# Neural-network predictions (not calculations)

compound & symmetry & case & theory & remark & result \\
\hline
Hg0.125Cd0.875S0.875Se0.125–In0.875Al0.125As0.625Sb0.375 heterointerface, (001) orientation, at the in-plane lattice constant of In0.125Al0.875Sb & - & - & ML-HSE06 with spin–orbit coupling & this method failed a lab check & Ec(In0.875Al0.125As0.625Sb0.375) - Ec(Hg0.125Cd0.875S0.875Se0.125) 0.06 eV \\
lithium strontium zirconium nitride Li2SrZr2N4 & C2/c & neutral vacancy on the nitrogen sublattice (V_N), under nitrogen-rich conditions & ML-r2SCAN meta-GGA & - & defect formation energy 3.72 eV \\
Sr2YPaP4 & P2/m & P on Y's site, in the growth that favours it most & ML-r2SCAN with HSE06 band edges & further charges may be stable & defect formation enthalpy with the Fermi energy at midgap 2.37 eV \\
titanium aluminide (TiAl) & Cmmm & (010) face & ML-RPBE & - & Cl adsorption energy (RPBE) -1.53 eV \\
Ca-Mn-Al compound Ca2MnAl3 & R-3m & (11-23) face & ML-r2SCAN meta-GGA & - & surface energy γ 1.06 J m-2 \\
LaZn5(0001) [P6/mmm] deposited on MgO2H2(0001) [P-3m1] & - & - & ML-r2SCAN+rVV10 & this method failed a lab check & separation work 0.42 J m-2 \\
Ba3Sn7P4 & C2/m & - & ML-r2SCAN meta-GGA & - & estimated E_gap 0.00 eV \\
(100)-oriented Nd2Sc6Te3S10 surface & Fdd2 & from the bulk band edges & ML-HSE06 hybrid DFT & 4f levels left out & VBM depth below vacuum 5.33 eV \\
TcGa31Bi8Mg24 & R3m & - & ML-HSE06 hybrid DFT & - & estimated E_gap 0.00 eV \\
copper iron iridium sulfide CuFeIrS4 & Imma & - & ML-DFT (PBEsol) & - & ρ(300 K) 114 μΩ cm \\
hafnium titanium gallium nitride Hf4Ti4GaN6 & I4/m & (001) face & ML-DFT (PBEsol) & - & vacuum work function 3.15 eV \\
Hf6Zr2Fe & P-62m & (11-20) surface & ML-r2SCAN meta-GGA & - & vacuum work function 3.55 eV \\
YGa6 contact on β-Ga2O3(-201) & - & - & ML-r2SCAN with HSE06 band edges & this method failed a lab check & electron Schottky barrier -0.05 eV \\
cesium strontium ytterbium antimonide Cs2SrYbSb2 & P-4m2 & - & ML-r2SCAN meta-GGA & - & ion-clamped dielectric constant 5.92 \\
strontium hafnium sulfide (SrHfS3) & R3c & - & ML-r2SCAN meta-GGA & - & average electron effective mass 0.69 m₀ \\
amorphous Ge9Si8As6Te62Se15 & - & - & ML-r2SCAN+D3 & a learned potential made the glass & energy of formation per atom 0.01 eV/atom \\